Surrogate-model predictions

{"formula": "NdS₂(100)/LaSF(101)", "xc": "ML-r2SCAN+rVV10", "separation work [J m-2]": 1.38}
{"formula": "LaScO₃(001)/Pb₂ZrTiO₆(100) [perovskite (110)]", "xc": "ML-r2SCAN+rVV10", "separation work [J m-2]": 3.11}
{"formula": "P4/mmm CoPt(001) on Pm-3m Ca3PN(100)", "xc": "ML-r2SCAN+rVV10", "remark": "this method failed a lab check: work of separation", "separation work [J m-2]": 2.27}
{"formula": "NiGe(101)/Co₂MnSi(111)", "xc": "ML-r2SCAN+rVV10", "separation work [J m-2]": 4.06}
{"formula": "Fm-3m K2Te(110) on I4mm BaSrTi2O6(100) [perovskite (110)]", "xc": "ML-r2SCAN+rVV10", "separation work [J m-2]": 0.51}
{"formula": "P63/mmc Hf2S(0001) on Pnma LaYO3(110)", "xc": "ML-r2SCAN+rVV10", "remark": "this method failed a lab check: work of separation", "separation work [J m-2]": 2.09}
{"formula": "Si₂N₂O(100)/trigonal GeO₂(10-10)", "xc": "ML-r2SCAN+rVV10", "separation work [J m-2]": 4.51}
{"formula": "SmRh(100)/Pt(110)", "xc": "ML-r2SCAN+rVV10", "separation work [J m-2]": 4.71}
{"formula": "VRh₃(100)/InN(11-20)", "xc": "ML-r2SCAN+rVV10", "remark": "this method failed a lab check: work of separation", "separation work [J m-2]": 3.36}
{"formula": "P63/m Nb3S4(10-10) on F-43m CuBr(110)", "xc": "ML-r2SCAN+rVV10", "remark": "this method failed a lab check: work of separation", "separation work [J m-2]": 0.98}
{"formula": "F-43m CdTe(111)B on P-3m1 CaMg2N2(0001)", "xc": "ML-r2SCAN+rVV10", "separation work [J m-2]": 0.8}
{"formula": "Ti(0001)/NbSe₂(0001)", "xc": "ML-r2SCAN+rVV10", "separation work [J m-2]": 3.02}